Task: estimate the ML-HSE06 with spin–orbit coupling result for Ge/In0.75Ga0.25P on GaAs(110) (remark: this method failed a lab check).
Answer: CBO (second layer relative to the first layer) 0.07 eV